Rough figures, taken from calculations and perturbed at random

orthorhombic yttrium trifluoride in Pnma, diffusion of interstitial Co, q = +3 / approximate DFT (r2SCAN) (remark: At the highest saddle the closed shell isn't the lowest electronic state; If the spin changes on the way, to 4 unpaired electrons, the barrier in r2SCAN could be as low as 2.11 eV; If the spin changes on the way, to 4 unpaired electrons, the barrier in HSE06 could be as low as 1.87 eV; If the spin changes on the way, to 2 unpaired electrons, the barrier in r2SCAN in the smaller cell could be as low as 2.62 eV) / energy barrier for migration along [0 1 0]: 3.04 eV
zircon-type hafnium orthosilicate, P at the Si position neighboring F at the O position (P<sub>Si</sub>–F<sub>O</sub>) / approximate hybrid DFT (HSE06) (remark: some electrons of F_O–P_Si(-6) may be the host's own; F_O–P_Si(-6) may not be converged; the host may rearrange around F_O–P_Si(-6); the host may rearrange around F_O(-1); some electrons of P_Si(-5) may be the host's own; P_Si(-5) may not be converged) / complex binding energy (positive if bound) for Fermi level at the conduction band minimum: 1.48 eV
zinc(II) selenide, diffusion of interstitial B, q = +3 / approximate DFT (r2SCAN) / 3D migration energy barrier E<sub>m</sub>: 1.06 eV
gallium(III) arsenide, interstitial Li atom neighboring B at the Ga position (Li<sub>i</sub>–B<sub>Ga</sub>) / approximate hybrid DFT (HSE06) / complex binding energy (positive if bound) for Fermi level at the conduction band minimum: -0.37 eV